None of the values below was calculated or measured; each is a machine-learned estimate of what the named method would yield. Some random noise has been added.

If you need the interstitial detachment energy (cost of moving the added interstitial far from the cluster, all species neutral) for interstitial Pd trapped by a cluster of three B substituted next to a vacancy in Si, ML-estimated HSE06 gives 3.52 eV.
For the dopant-decorated vacancy Te4V in germanium, the ML-estimated HSE06 total complex binding energy (summed formation energies of the neutral constituents minus that of the neutral cluster) is 9.2 eV.
At the ML-estimated HSE06 level, the total binding energy for a vacancy decorated with one Ge and one Se on adjacent substitutional sites in Si (remark: all defects neutral) is about 3.1 eV.
Estimated neutral-interstitial binding energy for the defect in silicon made by adding an interstitial C atom to a vacancy decorated with four Ge on adjacent substitutional sites (ML-estimated HSE06): 4.8 eV.
What does ML-estimated HSE06 give for the pairwise binding energy of the Au_i defect and an interstitial Au atom side by side in germanium (remark: all defects neutral)? about 1.7 eV.
The neutral-pair binding energy obtained with ML-estimated HSE06 for the 1NN complex of a substitutional Mg atom with one Sr atom in place of a host Ge atom in germanium is 2.2 eV.
